To the reader: each result here is what a machine-learned model estimates the named functional would give, not a calculation or measurement. Some random noise has been added.

In ML-r2SCAN, the interfacial segregation energy associated with the Pt2Ge/Si(001) heterointerface hosting a substitutional Sn atom (remark: an idealized interface) is -0.6 eV.
The entry for an interstitial Li atom located at the Si(001)/Nb3Rh boundary (remark: an idealized interface) records the ML-r2SCAN interface segregation energy (referenced to the dopant inside the semiconductor, negative if the best interface site attracts it) as -0.6 eV.
Based on ML-r2SCAN, the segregation energy per dopant atom for Be at a site normally held by Si at the interface that Si(111) forms with Sr (remark: an idealized interface) is estimated at -1.76 eV.
Checked the ML-r2SCAN segregation energy per dopant atom for interstitial Ta at the interface that Si(001) forms with PdGe (remark: an idealized interface) and got about -2.19 eV.
Using ML-r2SCAN, we find that the segregation energy (dopant energy at the best interface site minus that inside the semiconductor) for LaCu2 on Ge(110) with a single N atom replacing Ge at the interface (remark: an idealized interface) is -1.69 eV.
Next is an interstitial O atom at the boundary between Si(001) and a film of amorphous Al2Ti2O7 (remark: an idealized interface; a learned potential made the glass), where ML-r2SCAN puts the interface segregation energy (referenced to the dopant inside the semiconductor, negative if the best interface site attracts it) at -1.3 eV.
What does ML-r2SCAN give for the bulk-to-interface transfer energy (dopant energy at the best interface site minus that in the semiconductor) of the amorphous Zr0.6Tm0.4O1.54N0.17/Si(001) interface with a substitutional As atom (remark: an idealized interface; a learned potential made the glass)? -1.1 eV.
This section concerns the amorphous Ga0.7La0.3O1.5/Si(001) heterointerface hosting a single Mo interstitial (remark: an idealized interface; a learned potential made the glass), whose segregation energy per atom (most stable interface position minus a position inside the semiconductor) in ML-r2SCAN is -0.02 eV.
[ML-r2SCAN] The segregation energy (minimum dopant energy over interface sites minus its energy within the semiconductor) for an interface between Nb2Se and Si(001) containing an extra O atom between lattice sites (remark: an idealized interface) is -1.23 eV.
The value we adopt for the ML-r2SCAN interfacial segregation energy (energy at the preferred interface site, taking the semiconductor interior as zero) of the YSi/Ge(110) interface with an interstitial Ru atom (remark: an idealized interface) is about -3.17 eV.
Question: For vanadium at an interstitial site at an interface site in the IrSi/Si(110) stack (remark: an idealized interface), what is the segregation energy (minimum dopant energy over interface sites minus its energy within the semiconductor) in ML-r2SCAN? Answer: -2.4 eV.
ML-r2SCAN solute segregation energy (energy with the dopant at its preferred interface site less that with it in the semiconductor) for amorphous Al2O3 on Si(001) with Ge on a host lattice site at the interface (remark: an idealized interface; a learned potential made the glass): about 0.3 eV.
The best-site segregation energy (interface minus semiconductor interior) for an extra S atom between lattice sites at the interface of TiNiGa (relaxed from COD 1522447) on Ge(110) (remark: an idealized interface), according to ML-r2SCAN, is -2.6 eV.
The ML-r2SCAN number for the dopant segregation energy of one Zn atom in an interstitial position at the interface between Ta5B6 and Si(110) (remark: an idealized interface) is -1.9 eV.
If you need the segregation energy (energy change on moving the dopant from inside the semiconductor to its most stable interface site) for the NbRh3 (relaxed from COD 1539040)/Si(001) interface with substitutional Bi (remark: an idealized interface), ML-r2SCAN gives about -1.1 eV.
The ML-r2SCAN data give the segregation energy (best interface site versus semiconductor bulk, negative values favour pile-up) for Pd at an interstitial site located at the Ge(111)/TaNi2 boundary (remark: an idealized interface) as -2.1 eV.
Checked the ML-r2SCAN dopant segregation energy for an extra Cr atom between lattice sites at the interface that Ge(111) forms with Ta (remark: an idealized interface) and got -2.2 eV.
